Estimated by a model fitted to DFT

Sc incorporated on the Ga sublattice paired with an interstitial Na atom in zincblende GaAs was studied in ML-estimated HSE, where its E_b for Sc_Ga⁰ + Naᵢ⁺¹ -> (Sc_Ga–Naᵢ)⁺¹ (> 0 is attractive) equals 0.1 eV.

An interstitial Cl atom paired with an interstitial Cu atom in cubic BAs (space group F-43m, no. 216) was studied in ML-predicted HSE, where its E_b for Clᵢ⁺¹ + Cuᵢ⁺¹ -> (Clᵢ–Cuᵢ)⁺² (> 0 is attractive) equals 0.05 eV.

Ga on Y's site next to interstitial Ni in cubic Y2O3 (space group Ia-3) was studied in ML-predicted HSE, where its E_b for Ga_Y⁻² + Niᵢ⁰ -> (Ga_Y–Niᵢ)⁻² (> 0 is attractive) equals 0.99 eV.

Within ML-predicted HSE, Mo on Hf's site next to Si on O's site in HfSiO4 (space group I41/amd) (remark: shallow levels aren't counted) is found to have a trap level E_t − E_v (+3/+2) of 2.23 eV.

Within ML-predicted HSE, Cu incorporated on the Sn sublattice paired with an interstitial C atom in rutile SnO₂ is found to have an E_b for Cu_Sn⁻¹ + Cᵢ⁺⁴ -> (Cu_Sn–Cᵢ)⁺³ (> 0 is attractive) of 3.79 eV.

Within ML-predicted r²SCAN, diffusion of the Re_Rh-Vac_Rh complex in fcc Rh is found to have a migration barrier of 2.03 eV.

Within ML-estimated r²SCAN, Beᵢ migration in zincblende ZnSe (q=+2) is found to have a migration barrier of 0.69 eV.

Tiᵢ migration in 4H-SiC (q=+4) was studied in ML-estimated r²SCAN, where its migration barrier equals 2.23 eV.

Within ML-HSE, C incorporated on the Ge sublattice paired with an interstitial Ni atom in α-quartz GeO₂ is found to have an E_b for C_Ge⁰ + Niᵢ⁺² -> (C_Ge–Niᵢ)⁺² (> 0 is attractive) of 1.12 eV.

Sc incorporated on the Ga sublattice paired with a N interstitial in wurtzite GaN was studied in ML-estimated HSE (remark: shallow levels aren't counted), where its trap level E_t − E_v (+2/+1) equals 0.4 eV.

W at a substitutional site paired with an interstitial Li atom in cubic diamond (C) was studied in estimated HSE, where its E_b for W_C⁰ + Liᵢ⁰ -> (W_C–Liᵢ)⁰ (> 0 is attractive) equals 3.19 eV.

Within ML-estimated HSE, a Ga-on-O antisite defect paired with La incorporated on the Ga sublattice in InGaZnO₄ (indium gallium zinc oxide) (space group P2/m, no. 10) (ordered arrangement of the alloy atoms) (remark: shallow levels aren't counted) is found to have a trap level E_t − E_v (0/-1) of 2.71 eV.

Ag incorporated on the La sublattice paired with F incorporated on the O sublattice in rhombohedral LaAlO₃ (space group R-3c, no. 167) was studied in ML-predicted HSE (remark: shallow levels aren't counted), where its trap level E_t − E_v (0/-1) equals 0.96 eV.

C incorporated on the O sublattice paired with Li incorporated on the Al sublattice in sapphire (Al₂O₃) was studied in ML-HSE, where its E_b for neutral defects (> 0 is attractive) equals 5.65 eV.

Ruᵢ migration in monoclinic ZrO₂ (q=+3) was studied in ML-r²SCAN, where its migration barrier equals 3.19 eV.

Within ML-r²SCAN, Zrᵢ migration in ordered zincblende Si₀.₅Ge₀.₅ (q=+4) is found to have a migration barrier of 2.01 eV.

Within estimated HSE, Ga incorporated on the Cd sublattice paired with I incorporated on the Te sublattice in zincblende CdTe (remark: shallow levels aren't counted) is found to have a trap level E_t − E_v (+2/0) of 1.4 eV.

Within ML-HSE, Re incorporated on the W sublattice paired with Ta incorporated on the W sublattice in 2H-WS₂ (space group P6₃/mmc, no. 194) is found to have an E_b for Re_W⁺¹ + Ta_W⁻¹ -> (Re_W–Ta_W)⁰ (> 0 is attractive) of 0.43 eV.

Br incorporated on the N sublattice paired with Se incorporated on the N sublattice in hexagonal BN was studied in estimated HSE (remark: shallow levels aren't counted), where its trap depth E_c − E_t (+3/+1) equals 3.14 eV.

Within ML-predicted HSE, Ag incorporated on the Ga sublattice paired with P incorporated on the O sublattice in monoclinic Ga₂O₃ (remark: shallow levels aren't counted) is found to have a trap level E_t − E_v (-2/-3) of 3.62 eV.

Mg incorporated on the Al sublattice paired with an interstitial vanadium atom in w-AlN was studied in estimated HSE (remark: shallow levels aren't counted), where its trap level E_t − E_v (+2/+1) equals 2.14 eV.

Al incorporated on the Si sublattice paired with Zn incorporated on the Si sublattice in alpha-quartz SiO₂ (space group P3₂21, no. 154) was studied in estimated HSE, where its E_b for Al_Si⁻¹ + Zn_Si⁻¹ -> (Al_Si–Zn_Si)⁻² (> 0 is attractive) equals -0.3 eV.

Mo incorporated on the Ti sublattice paired with Sc incorporated on the Sr sublattice in tetragonal SrTiO₃ (space group I4/mcm, no. 140) was studied in surrogate HSE, where its E_b for Mo_Ti⁰ + Sc_Sr⁰ -> (Mo_Ti–Sc_Sr)⁰ (> 0 is attractive) equals -0.07 eV.

Within ML-predicted HSE, Cd incorporated on the Hf sublattice paired with Sc incorporated on the Hf sublattice in polar orthorhombic HfO₂ (space group Pca2₁, no. 29) is found to have an E_b for Cd_Hf⁰ + Sc_Hf⁰ -> (Cd_Hf–Sc_Hf)⁰ (> 0 is attractive) of 0.73 eV.

Sc incorporated on the Zn sublattice paired with a S vacancy defect in zincblende ZnS was studied in ML-estimated HSE, where its E_b for Sc_Zn⁺¹ + Vac_S⁰ -> (Sc_Zn–Vac_S)⁺¹ (> 0 is attractive) equals 0.54 eV.

Within ML-estimated HSE, Sn incorporated on the Ti sublattice paired with Sr incorporated on the Ti sublattice in anatase TiO₂ (space group I4₁/amd, no. 141) is found to have an E_b for Fermi level in the middle of the gap (> 0 is attractive) of -0.03 eV.

H migration by the interstitial mechanism in InGaAs2 (space group P-4m2) (ordered zinc-blende, charge -1) was studied in ML-predicted r²SCAN, where its migration barrier equals 0.77 eV.

Within surrogate HSE, a Ga-on-Sb antisite defect paired with Mg incorporated on the Ga sublattice in zincblende GaSb (space group F-43m, no. 216) is found to have an E_b for Ga_Sb⁻² + Mg_Ga⁻¹ -> (Ga_Sb–Mg_Ga)⁻³ (> 0 is attractive) of -0.57 eV.

Within estimated r²SCAN, Pd migration by the interstitial mechanism in Cu2O (space group Pn-3m) (cuprite, charge +3) is found to have a migration barrier of 0.83 eV.

Within ML-predicted HSE, P incorporated on the O sublattice paired with a La interstitial in hexagonal La₂O₃ (remark: shallow levels aren't counted) is found to have a trap level E_t − E_v (+2/0) of 4.39 eV.

Diffusion of the Ga_N-Vac_N complex in WC-type TaN was studied in surrogate r²SCAN, where its migration barrier equals 5.06 eV.

Within surrogate HSE, Zn incorporated on the Si sublattice paired with Zn incorporated on the Si sublattice in sinoite (Si₂N₂O) is found to have an E_b for Zn_Si⁻¹ + Zn_Si⁰ -> (Zn_Si–Zn_Si)⁻¹ (> 0 is attractive) of 0.85 eV.